Surrogate-model predictions

surrogate r2SCAN+rVV10 gives the scandium monotelluride (101̄0) [P6₃/mmc]/barium hydride (001) [Pnma] interface (remark: this method failed a lab check: work of separation) a work of separation of 0.6 J/m². surrogate r2SCAN+rVV10 gives Pm-3m LaMg(110) on Pm-3m ScPd3(111) a work of separation of 2.78 J/m². surrogate r2SCAN+rVV10 gives the barium metaplumbate (110) [Imma]/cuprous oxide (111) [Pn3̄m] interface a work of separation of 1.56 J/m². surrogate r2SCAN+rVV10 gives the tantalum nitride (101̄1) [P6̄2m]/LaRu₂(100) [Fd3̄m] interface a work of separation of 3.4 J/m². surrogate r2SCAN+rVV10 gives the zinc(0001) [P6₃/mmc]/YGe₃(001) [Cmcm] interface a work of separation of 1.32 J/m². surrogate r2SCAN+rVV10 predicts that the copper dialuminide (211) [I4/mcm]/thorium(IV) phosphide (110) [I4̄3d] interface (remark: this method failed a lab check: work of separation) has a work of separation of 1.89 J/m². surrogate r2SCAN+rVV10 predicts that the magnesium hydride (110) [P4₂/mnm]/Ag₂BaGeS₄(001) [I4̄2m] interface has a work of separation of 0.66 J/m². surrogate r2SCAN+rVV10 predicts that the niobium(111) [Im3̄m]/potassium tantalate (110) [Pm3̄m] interface (remark: this method failed a lab check: work of separation) has a work of separation of 2.02 J/m². surrogate r2SCAN+rVV10 gives the rhodium(110) [Fm3̄m]/germanium selenide (100) [Pnma] interface (remark: this method failed a lab check: work of separation) a work of separation of 3.01 J/m². surrogate r2SCAN+rVV10 gives the osmium(0001)/gallium nitride (101̄0) interface (remark: this method failed its lab check) a work of separation of 2.35 J/m². surrogate r2SCAN+rVV10 gives the Ru₅Si₃(010) [Pbam]/CuMnAs(001) [P4/nmm] interface a work of separation of 3.68 J/m². surrogate r2SCAN+rVV10 gives the dimolybdenum boride (101) [I4/mcm]/CuRhO₂(101̄4) [R3̄m] interface (remark: this method failed a lab check: work of separation) a work of separation of 3.57 J/m². surrogate r2SCAN+rVV10 predicts that Pnma LaInO3(110) on Pmc21 ScAlN2(100) [wurtzite (11-20)] has a work of separation of 2.54 J/m². surrogate r2SCAN+rVV10 predicts that the Ga₃PO₇(112̄0) [R3m]/barium sulfide (100) [Fm3̄m] interface has a work of separation of 1.77 J/m². surrogate r2SCAN+rVV10 predicts that R-3m Pt3Te4(0001) on Pnma PdGe(011) has a work of separation of 0.94 J/m². surrogate r2SCAN+rVV10 gives Ca(111) on B-ended AlB2(0001) (aluminium diboride structure) (remark: this method has passed no lab check, and failed one on pairs that react) a work of separation of 3.09 J/m². surrogate r2SCAN+rVV10 predicts that P63/mmc Ru(0001) on P21/m Pt6Si5(001) has a work of separation of 4.51 J/m². surrogate r2SCAN+rVV10 predicts that the titanium(0001) [P6₃/mmc]/xenon(100) [Fm3̄m] interface (remark: this method failed a lab check: work of separation) has a work of separation of 0.2 J/m². surrogate r2SCAN+rVV10 predicts that the germanium telluride (111) [Fm3̄m]/SrMg₂As₂(0001) [P3̄m1] interface has a work of separation of 0.78 J/m². surrogate r2SCAN+rVV10 gives the palladium monotelluride (101̄0) [P6₃/mmc]/NbAu₂(112̄0) [P6/mmm] interface a work of separation of 2.05 J/m². surrogate r2SCAN+rVV10 predicts that Fm-3m SnTe(110) on F-43m GaSb(110) has a work of separation of 0.78 J/m². surrogate r2SCAN+rVV10 gives the HfRu(110) [Pm3̄m]/cobalt aluminide (110) [Pm3̄m] interface a work of separation of 4.39 J/m². surrogate r2SCAN+rVV10 predicts that Fddd TiGe2(111) on I4/mmm ZrH2(101) has a work of separation of 1.88 J/m². surrogate r2SCAN+rVV10 gives the cobalt disilicide (110) [Fm3̄m]/titanium monosilicide (001) [Pnma] interface a work of separation of 2.79 J/m². surrogate r2SCAN+rVV10 predicts that the Ta₃B₂(100) [P4/mbm]/strontium tungstate (101) [I4₁/a] interface (remark: this method failed a lab check: work of separation) has a work of separation of 1.26 J/m². surrogate r2SCAN+rVV10 gives the Ba₃SnO(100) [Pm3̄m]/titanium monosilicide (001) [Pnma] interface a work of separation of 1.49 J/m². surrogate r2SCAN+rVV10 predicts that the yttrium hexaboride (110) [Pm3̄m]/lanthanum scandate (100) [Pnma] interface (remark: this method failed a lab check: work of separation) has a work of separation of 2.15 J/m². surrogate r2SCAN+rVV10 predicts that P63/mmc V2AlC(0001) on Pm-3m PrCd(111) has a work of separation of 2.8 J/m². surrogate r2SCAN+rVV10 predicts that the PdCoO₂(011̄2) [R3̄m]/Ti₃AlC(100) [Pm3̄m] interface has a work of separation of 3.46 J/m². surrogate r2SCAN+rVV10 gives the TaRu(110) [P4/mmm]/BaB₂Se₆(001) [Cmce] interface (remark: this method failed a lab check: work of separation) a work of separation of 2.66 J/m². surrogate r2SCAN+rVV10 gives P6/mmm MgB2(10-10) on Pnma PtSi(100) a work of separation of 3.19 J/m². surrogate r2SCAN+rVV10 gives the tungsten disilicide (101) [I4/mmm]/InGaAs₂(100) [P4̄m2] [zincblende (110)] interface (remark: this method failed a lab check: work of separation) a work of separation of 1.47 J/m².